Surrogate-model predictions

Task: estimate the estimated r2SCAN+rVV10 result for the LaRh2(110)/GdAlO3(001) interface (remark: this method failed a lab check: work of separation).
Answer: work of separation 1.94 J/m²

Task: estimate the estimated r2SCAN+rVV10 result for C2/c ZnSiO3(100) on R-3c LaAlO3(0001).
Answer: work of separation 1.7 J/m²

Task: estimate the estimated r2SCAN+rVV10 result for the Ir(100)/InPO4(001) interface (remark: this method failed a lab check: work of separation).
Answer: work of separation 1.58 J/m²

Task: estimate the estimated r2SCAN+rVV10 result for the Ni2Si(100)/Hf2Te(100) interface.
Answer: work of separation 2.95 J/m²

Task: estimate the estimated r2SCAN+rVV10 result for Fm-3m Ir(111) on Fddd InOF(011) (remark: this method failed a lab check: work of separation).
Answer: work of separation 1.27 J/m²

Task: estimate the estimated r2SCAN+rVV10 result for the NbAs(103)/YGe(010) interface.
Answer: work of separation 1.91 J/m²

Task: estimate the estimated r2SCAN+rVV10 result for P63/mmc Ru(0001) on I41md NbAs(103).
Answer: work of separation 3.49 J/m²

Task: estimate the estimated r2SCAN+rVV10 result for Sn(100) bonded to RuO2(110) (remark: this method has passed no lab check, and failed one on pairs that react).
Answer: work of separation 1.68 J/m²